# Properties predicted by machine learning for known or invented materials (not calculations)

crystal, theory, remark, formation energy E_f [eV per atom]
amorphous Ge0.39Sb0.08Te0.23Se0.3, ML-r2SCAN+rVV10, a learned potential made the glass, 0.0
"amorphous AlSiOxNy (Al:Si = 53:47, O:N = 86:14)", ML-r2SCAN+rVV10, a learned potential made the glass, -2.8
amorphous Fe59B41 oxynitride with 34% N, ML-r2SCAN+rVV10, a learned potential made the glass, -1.6
amorphous Zr61Si39 oxynitride with 44% N, ML-r2SCAN+rVV10, a learned potential made the glass, -2.5
amorphous Si17Ge10Te73, ML-r2SCAN+rVV10, a learned potential made the glass, 0.1
amorphous Hf0.56Si0.25Mg0.19O1.81, ML-r2SCAN+rVV10, a learned potential made the glass, -3.4
amorphous W69Zn31 oxide, ML-r2SCAN+rVV10, a learned potential made the glass, -2.2
amorphous Co0.48W0.26Mo0.26, ML-DFT-r2SCAN, a learned potential made the glass, 0.3
amorphous Si57Na29Co14 oxide, ML-r2SCAN+rVV10, a learned potential made the glass, -2.7
amorphous Co0.54Ta0.29H0.17 (2.267 g/cc), ML-r2SCAN+rVV10, a learned potential made the glass, 0.1
amorphous W0.51Zr0.27Fe0.22, ML-DFT-r2SCAN, a learned potential made the glass, 0.3
amorphous As0.2Te0.08Se0.37S0.35, ML-r2SCAN+rVV10, a learned potential made the glass, 0.0
amorphous Hf0.58Nb0.32P0.1O2.21, ML-r2SCAN+rVV10, a learned potential made the glass, -3.3
amorphous Zn77In14Se9 oxide, ML-r2SCAN+rVV10, a learned potential made the glass, -1.6
"amorphous SiAlOxNy (Si:Al = 56:44, O:N = 42:58)", ML-r2SCAN+rVV10, a learned potential made the glass, -1.9
amorphous Zr0.6Ca0.23Ba0.11Al0.06O1.63, ML-r2SCAN+rVV10, a learned potential made the glass, -3.5
amorphous Sc0.71Al0.16P0.13O1.63, ML-r2SCAN+rVV10, a learned potential made the glass, -3.5
amorphous B0.46Zn0.39Si0.15O1.38, ML-r2SCAN+rVV10, a learned potential made the glass, -2.3
amorphous Si0.48W0.32Hf0.2O2.32, ML-r2SCAN+rVV10, a learned potential made the glass, -2.8
amorphous Ti0.42Hf0.29Nb0.17W0.12O2.205, ML-r2SCAN+rVV10, a learned potential made the glass, -3.2
amorphous B93Te7 oxide, ML-r2SCAN+rVV10, a learned potential made the glass, -2.4
amorphous P0.88Al0.12O2.38, ML-r2SCAN+rVV10, a learned potential made the glass, -2.4
amorphous Si0.21Te0.25Se0.54, ML-r2SCAN+rVV10, a learned potential made the glass, -0.2
amorphous B41Si34Ta25 oxide, ML-r2SCAN+rVV10, a learned potential made the glass, -2.8
"amorphous SiBOxNy (Si:B = 61:39, O:N = 36:64)", ML-r2SCAN+rVV10, a learned potential made the glass, -1.6
amorphous Ga0.2Ge0.21Si0.34Se0.25, ML-r2SCAN+rVV10, a learned potential made the glass, -0.1
amorphous Cu63B32Fe5 oxynitride with 17% N, ML-r2SCAN+rVV10, a learned potential made the glass, -1.4
amorphous La0.49Zr0.45Ta0.06O1.785, ML-r2SCAN+rVV10, a learned potential made the glass, -3.7
amorphous Ba0.26Se0.33S0.41, ML-r2SCAN+rVV10, a learned potential made the glass, -1.0
amorphous Ti0.43Si0.28Nb0.29O2.145, ML-r2SCAN+rVV10, a learned potential made the glass, -3.0
ZnO-SnO2-Al2O3 glass (molar ratio 61:32.1:7), ML-r2SCAN+rVV10, a learned potential made the glass, -1.9
amorphous Ge0.18Si0.3Te0.52, ML-r2SCAN+rVV10, a learned potential made the glass, 0.1